Machine-learned estimates follow: all values approximate what the named method would give, and none is a calculation or measurement. Some random noise has been added.

The ML-estimated r2SCAN prediction for the bulk-to-interface segregation energy of P at a site normally held by Ge at the plane of contact between RhGe and Ge(001) (remark: an idealized interface) is -1.2 eV.
Applied to Au(001) in contact with rhombohedral trifluoride-type AlF3(01-12) across an interface containing a sheet density of 1.2e15 S atoms per cm² (remark: not checked against measurements), ML-estimated r2SCAN gives the separation energy per unit area (after relaxation, impurity kept on the side that minimizes the energy) as 0.0 J/m².
The table lists the ML-estimated HSE06 association energy (energy released on pairing, with all species neutral) for the Li-on-Si substitution paired with one Be atom in place of a host Si atom at nearest-neighbour distance in Si (Fd-3m) as 1.8 eV.
What does ML-estimated HSE06 give for the neutral complex binding energy of bulk 2H-WSe2 containing Mg on the W sublattice and an extra Ru atom between lattice sites as nearest neighbours? about 1.67 eV.
The entry for a single Hf interstitial held at a complex of one vacancy and one In on adjoining lattice sites in Ge (remark: all defects neutral) records the ML-estimated HSE06 binding energy of the added interstitial as 3.0 eV.
In ML-estimated r2SCAN, the relaxed work of separation (impurity left on the energetically preferred surface) associated with the K(110)/Sc-ended aluminium diboride-type ScB2(0001) interface with Zr at 11.7 atoms per nm² (remark: not checked against measurements) is 0.9 J/m2.
We report the ML-estimated r2SCAN bulk-to-interface segregation energy for the S_i defect where Ni5Ga3 meets Si(111) (remark: an idealized interface) as -2.2 eV.
